These calculated values have been blurred a little, so none is exact

Formula & Symmetry & System & Method & Remark & Result \\
\hline
monoclinic zirconium(IV) oxide & - & defect pair of fluorine in an interstitial position and silicon at the zirconium position & approximate DFT-HSE06 & some electrons of Si_Zr–F_i(-3) may be the host's own; Si_Zr–F_i can rearrange into a lower defect & (−1/−3) transition level above the valence band 5.04 eV \\
α-quartz SiO2 & P3221 & C on Si's site next to interstitial Cu & approximate DFT-HSE06 & C_Si–Cu_i can rearrange into a lower defect & (+1/0) donor level above the valence band 5.38 eV \\
monoclinic HfO2 & P21/c & Nb on Hf's site next to interstitial N & approximate DFT-HSE06 & Nb_Hf–N_i can rearrange into a lower defect; N_i can rearrange into a lower defect & complex binding energy (E$_F$ = E$_v$ + E$_g$/2, positive means attraction) 0.77 eV \\
Al2O3 & R-3c & Ni migration by the interstitial mechanism, corundum, charge +2, unpaired electrons: 2 & approximate DFT-r2SCAN & By the program's test, r2SCAN's top is a crossing of two electronic states, and not a smooth saddle & migration barrier in all three dimensions 3.73 eV \\
4H-carborundum & - & defect pair of titanium at the silicon position and phosphorus at the silicon position & approximate DFT-HSE06 & - & complex binding energy (p-type limit, E$_F$ = E$_v$, positive means attraction) 0.1 eV \\
alpha-gallium mononitride & - & defect pair of hydrogen in an interstitial position and a gallium monovacancy & approximate DFT-HSE06 & - & (0/−1) acceptor level above the valence band 0.85 eV \\
diamond cubic Si & Fd-3m & Al on Si's site next to Pt on Si's site & approximate DFT-HSE06 & - & complex binding energy (Al$_\text{Si}$[−1] + Pt$_\text{Si}$[0] -> (Al$_\text{Si}$-Pt$_\text{Si}$)[−1], positive means attraction) 0.93 eV \\
hafnium zirconate & Pc, no. 7 & defect pair of an oxygen monovacancy and aluminum at the hafnium position, ordered mixed crystal & approximate DFT-HSE06 & - & complex binding energy (Al$_\text{Hf}$[−1] + V$_\text{O}$[−2] -> (Al$_\text{Hf}$-V$_\text{O}$)[−3], positive means attraction) -0.36 eV \\